Machine-learning estimates, not calculations

We ran estimated HSE06 hybrid DFT on a complex of a Cl dopant on an O site and a Br dopant on an O site (Cl$_{\mathrm{O}}$–Br$_{\mathrm{O}}$) in θ-Al$_{2}$O$_{3}$ (C2/m, #12) and found that its binding energy of the complex (Fermi energy at the conduction band edge, energy cost of separating the pair) is 0.66 eV.
When a complex of a vanadium interstitial defect and an As dopant on a Si site in low quartz (SiO$_{2}$) is calculated with surrogate HSE06 hybrid DFT, the binding energy of the complex (As$_{\mathrm{Si}}^{•}$ + vanadium$_{\mathrm{i}}^{•}$ → (As$_{\mathrm{Si}}$-vanadium$_{\mathrm{i}}$)$^{••}$, energy cost of separating the pair) is -0.11 eV.
When a complex of a Cr interstitial defect and a Cl interstitial defect (Cr$_{\mathrm{i}}$–Cl$_{\mathrm{i}}$) in diamond cubic Si (Fd-3m, #227) is calculated with ML-predicted HSE06 hybrid DFT, the binding energy of the complex (Cl$_{\mathrm{i}}^{×}$ + Cr$_{\mathrm{i}}^{•}$ → (Cl$_{\mathrm{i}}$-Cr$_{\mathrm{i}}$)$^{•}$, energy cost of separating the pair) is 0.93 eV.
We ran estimated HSE06 hybrid DFT on a complex of a vanadium interstitial defect and a Nb dopant on a Ga site in monoclinic Ga$_{2}$O$_{3}$ and found that its binding energy of the complex (Fermi level at the host's own trapped hole's level, energy cost of separating the pair) is -1.7 eV.